Surrogate-model predictions

MoB2(10−14) covered by Li(110) by ML-r2SCAN+rVV10 (remark: this method has passed no lab check, and failed one on pairs that react) -> work of separation (WoS) 2.47 J m-2
Sr-terminated SrSnO3(010) covered by La(111) by ML-r2SCAN+rVV10 (remark: this method failed a lab check: a work of adhesion's change between two substrates) -> work of separation (WoS) 1.44 J m-2
monoclinic Ni5Ge3(100) on a trigonal ZrTe2(0001) substrate by ML-r2SCAN+rVV10 -> work of interfacial separation 1.18 J m-2
CrB-type TaB(010) on an orthorhombic Cs2P3(001) substrate by ML-r2SCAN+rVV10 (remark: this method failed a lab check: work of separation) -> work of interfacial separation 0.68 J m-2
P63mc ZnO(0001)A on F-43m BP(111)B by ML-r2SCAN+rVV10 -> work of interfacial separation 3.75 J m-2
Cmcm ScSi(001) on F-43m BeS(100) by ML-r2SCAN+rVV10 (remark: this method failed a lab check: work of separation) -> work of interfacial separation 1.42 J m-2
B20 PdGa(100) on a tetragonal BAsO4(100) substrate by ML-r2SCAN+rVV10 (remark: this method failed a lab check: work of separation) -> work of interfacial separation 0.53 J m-2
orthorhombic SrSn(010) on an α-BiNbO4(110) substrate by ML-r2SCAN+rVV10 (remark: this method failed a lab check: work of separation) -> work of interfacial separation 1.23 J m-2
tetragonal TiAlN2(001) [rock salt (100)] on a C15 MgCu2(110) substrate by ML-r2SCAN+rVV10 -> work of interfacial separation 2.29 J m-2
hexagonal MnAs(10-10) on a tetragonal SnO2(110) substrate by ML-r2SCAN+rVV10 (remark: this method failed a lab check: work of separation) -> work of interfacial separation 1.19 J m-2
R-3 Mo3Te4(01-12) on Fm-3m YN(100) by ML-r2SCAN+rVV10 (remark: this method failed a lab check: work of separation) -> work of interfacial separation 0.58 J m-2
trigonal SrZn2As2(0001) on a tetragonal AgInSe2(101) substrate by ML-r2SCAN+rVV10 -> work of interfacial separation 0.58 J m-2
Nb(110) on Al-ended Ti3AlC2(0001) (312 MAX structure) by ML-r2SCAN+rVV10 (remark: this method has passed no lab check, and failed one on pairs that react) -> work of separation (WoS) 3.93 J m-2
cubic FeRh(110) on a tetragonal CuAl2(211) substrate by ML-r2SCAN+rVV10 -> work of interfacial separation 3.45 J m-2
MAX-phase Zr2InN(0001) on a zinc-blende ZnTe(111)B substrate by ML-r2SCAN+rVV10 (remark: this method failed a lab check: work of separation) -> work of interfacial separation 2.32 J m-2
hexagonal CdSe(11-20) on an orthorhombic Sc2S3(001) substrate by ML-r2SCAN+rVV10 -> work of interfacial separation 0.39 J m-2
wurtz-stannite AgCd2GaS4(100) on a tetragonal ZnGeAs2(110) substrate by ML-r2SCAN+rVV10 -> work of interfacial separation 0.65 J m-2
cubic YB12(111) on a cubic YH2(110) substrate by ML-r2SCAN+rVV10 -> work of interfacial separation 2.65 J m-2
tetragonal Hf2Ge(101) on a monoclinic ScAl3N4(010) [wurtzite (11-20)] substrate by ML-r2SCAN+rVV10 (remark: this method failed a lab check: work of separation) -> work of interfacial separation 2.28 J m-2
tetragonal Ba3SiO5(112) on a tetragonal CuAlS2(110) substrate by ML-r2SCAN+rVV10 -> work of interfacial separation 1.04 J m-2
hexagonal Zr5Ge3(10-10) on a cubic BaO(100) substrate by ML-r2SCAN+rVV10 (remark: this method failed a lab check: work of separation) -> work of interfacial separation 1.26 J m-2
cubic ScSb(100) on a cubic GaN(100) substrate by ML-r2SCAN+rVV10 (remark: this method failed a lab check: work of separation) -> work of interfacial separation 2.39 J m-2
GaN(10−10) covered by Ga(010) by ML-r2SCAN+rVV10 (remark: this method failed its lab check) -> work of separation (WoS) 1.97 J m-2
I4/mcm Mo2B(101) on Fm-3m Ir(100) by ML-r2SCAN+rVV10 -> work of interfacial separation 6.12 J m-2